At the ML-r²SCAN level, monoclinic Hf4ZrN4 [C2/m, no. 12] shows a ΔH_f of -1.72 eV per atom. At the ML-HSE level, the (101) surface of CsK3Rb2Yb6P6 [P4mm] (from the bulk band edges) shows a valence band maximum below the vacuum level of 2.47 eV. According to ML-r²SCAN, Zn16Sn8O31Se [Cmme] has a K_0 of 162 GPa. At the ML-r²SCAN, without spin-orbit coupling, over all directions level, trigonal ZnSn2Te3 [P-3c1, no. 165] shows a conduction-band effective mass of 0.210 m₀. At the ML-HSE06 + spin-orbit coupling level, the interface of Ge0.96875Si0.03125 with Ge0.4375Si0.5625 (substrate: GaAs(110)) (remark: this method failed a lab check) shows a ΔE_c (Si0.5625Ge0.4375 relative to Si0.03125Ge0.96875) of -0.17 eV. According to ML-r²SCAN, a (41-50)-oriented surface of hexagonal Pd2Mg12Pt7 [P-6, no. 174] has a surface formation energy of 1.23 J m⁻². According to ML-r²SCAN, monoclinic Mg5Al2B4Rh10 [Cm, no. 8] has a shear modulus of elasticity of 82 GPa. At the ML-LDA level, a (010)-oriented surface of orthorhombic Ba3SrPd [Pmn21, no. 31] shows a work function φ of 2.51 eV. According to ML-r²SCAN with HSE06's shift, melt-quenched amorphous gallium-germanium-tellurium-sulfur (10 at.% Ga, 13 at.% Ge, 41 at.% Te and 36 at.% S) (remark: a learned potential made the glass; this method failed a lab check) has an estimated band gap energy by the Tauc method of 0.79 eV. At the ML-r²SCAN+rVV10 level, monoclinic C2H6N3O4PS [Cc, no. 9] shows a shear modulus of elasticity of 10.5 GPa. According to ML-r²SCAN, rhombohedral BeGaBO4 [R3, no. 146] has a direction-averaged phonon thermal conductivity of the isotopically pure crystal at 300 K from the Boltzmann transport equation with r2SCAN of 22.0 W/mK. At the ML-r²SCAN level, the (100) surface of Y3GaTe2 [Immm] shows a surface formation energy of 0.65 J m⁻².